Estimates, from a fitted model

For each compound: ML-estimated average volume per atom [Å³]; ML-estimated volume modulus [gigapascals]; ML-estimated formation enthalpy [eV/atom]; ML-estimated CTE [10⁻⁶/K]; ML-estimated T_m [K]
Be4V0.9N5.1O19 is 12.5 20.3 -1.2 21.9 610
EuRu3O9 is 11.5 169 -1.5 7.4 1454
R-3c Fe0.14Cr1.86O3 is 9.7 223 -2.3 7.2 2230
KFe5Se8 is 22 26.6 -0.49 21.2 1059
BaGeAs is 29 43.2 -0.8 13.8 1366
VP3Fe2O8 is 12.0 84 -2.1 8.2 1218
KIn3P2S10 is 25 24.3 -0.70 14.6 1048
PrCdGa is 24 68 -0.56 14.1 1330
RbNaH12CO9 is 9.9 21.8 -1.3 29.4 531
Nd0.95Pr0.05Mn2Si2 is 17.1 102 -0.59 13.3 1797
NbSi is 15.3 196 -0.64 9.0 2428
CaNdO(NO4) is 12.8 82 -2.4 16.7 1372
KAgSnS3 is 26 24.0 -0.71 22.1 897
Ba2NbAlO6 is 12.7 163 -3.3 8.8 2244
P2_1/c CsNO4 is 18.0 15.6 -0.79 38.9 516
Rb2CdGe3Se8 is 30 19.3 -0.70 19.1 889
P-1 H2Se4F is 19.2 14.4 -0.28 30.0 388
MgGeCu2O4 is 12.0 100 -1.7 7.0 1359
SrAg8S5 is 21 60 -0.45 18.3 1239
NaEuSiS4 is 23 35.8 -1.5 16.0 1159
PbZr0.15Ti0.85O3 is 13.1 75 -2.5 6.5 1382
Ta3SnS7Br3 is 24 28.3 -1.0 14.9 1071
Ba0.36Ca1.64SnO4 is 13.7 129 -2.8 9.9 2215
MnV4H18C4N4Se12 is 15.0 18.1 -0.34 20.0 640
BaCsPSe4 is 33 17.2 -1.3 23.7 1080
Ce10Ga6Si3 is 26 60 -0.70 12.5 1451
KC2BrN2 is 22 9.7 -0.09 35.7 359
C4H2FeO4P is 14.2 22.4 -0.77 14.0 693
Pr2Mn3P4Se12 is 24 41.8 -0.8 13.2 1130
TlCl4Sr6OF is 28 37.1 -2.4 25.7 1280
LiH6C4IO6 is 11.6 13.8 -0.8 29.3 470
Te3W2S4Br8O2 is 28 14.5 -0.58 25.7 513